Predictions of a model fitted to DFT for real and hypothetical materials (not simulated directly)

ML-HSE06 run on CaMg2O6Te [No. 146] finished: predicted bandgap = 5.06 eV
ML-HSE06 run on B10Mg3P16Sn3 [No. 218] finished: predicted bandgap = 1.57 eV
ML-HSE06 run on Se4Ta2Zr [No. 63] finished: predicted bandgap = 0.00 eV
ML-HSE06 run on Cs3Fr2Nb5O40V10 [No. 38] finished: predicted bandgap = 3.62 eV
ML-HSE06 run on Co3Pd2Y [No. 191] finished: predicted bandgap = 0.00 eV
ML-HSE06 run on Bi12PtCl12 [P1] finished: predicted bandgap = 1.37 eV
ML-HSE06 run on Cu16O3Sb6Se15Si2 [No. 2] finished: predicted bandgap = 1.27 eV
ML-HSE06 run on AuCCuNi2 [No. 123] finished: predicted bandgap = 0.00 eV
ML-HSE06 run on NaO4Tc [No. 63] finished: predicted bandgap = 4.75 eV
ML-HSE06 run on F12MgNOSc3 [No. 2] finished: predicted bandgap = 4.52 eV
ML-HSE06 run on Ba3Cs2I8 [No. 12] finished: predicted bandgap = 4.92 eV
ML-HSE06 run on CaN4SrW2 [No. 146] finished: predicted bandgap = 0.75 eV
ML-HSE06 run on Ga2MgSe2Te2 [No. 1] finished: predicted bandgap = 2.39 eV
ML-HSE06 run on Ba8ISb5 [No. 82] finished: predicted bandgap = 1.46 eV
ML-GW (G0W0 from r2SCAN) run on C8H14O5 [No. 4] finished: predicted bandgap = 8.95 eV
ML-HSE06 run on C5H7Cl2N5 [No. 139] finished: predicted bandgap = 4.13 eV
ML-HSE06 run on Ag2F6GaLi [No. 14] finished: predicted bandgap = 4.12 eV
ML-HSE06 run on Br8CdNa6 [No. 4] finished: predicted bandgap = 4.60 eV
ML-HSE06 run on C5H8B10 [Cmcm] finished: predicted bandgap = 4.22 eV
ML-HSE06 run on BiO4Sm [No. 88] (remark: 4f levels left out) finished: predicted bandgap = 2.45 eV
ML-DD-r2SCANH with spin-orbit coupling run on CuGaSTe [No. 9] finished: predicted bandgap = 1.54 eV
ML-G0W0 with spin-orbit coupling run on Pr3HfAs2F7 [P-3m1] (remark: 4f levels left out) finished: predicted bandgap = 1.38 eV
ML-HSE06 run on GaLi2O4Rh [No. 12] finished: predicted bandgap = 3.74 eV
ML-HSE06 run on CuKS4U [No. 2] finished: predicted bandgap = 1.34 eV
an ML model of an optimally tuned hybrid with spin-orbit coupling run on NdPSe4 [No. 82] (remark: 4f levels left out) finished: predicted bandgap = 2.51 eV
ML-DD-RSH-CAM with spin-orbit coupling run on Ca3Mg4P8Sr4Zn [No. 4] finished: predicted bandgap = 2.06 eV
ML-HSE06 run on Ge2O7SrV [No. 5] finished: predicted bandgap = 3.21 eV
ML-HSE06 run on Tl3Ge2H6I4F9 [R-3c] finished: predicted bandgap = 3.56 eV
ML-HSE06 run on Mg2Pd3Pt9Si4 [No. 129] finished: predicted bandgap = 0.00 eV
ML-HSE06 run on BaNb2O7Tl2 [No. 139] finished: predicted bandgap = 2.48 eV
ML-HSE06 run on LiMgPtIn [F-43m] finished: predicted bandgap = 0.00 eV
ML-HSE06 run on CuO2Ti4 [No. 166] finished: predicted bandgap = 0.00 eV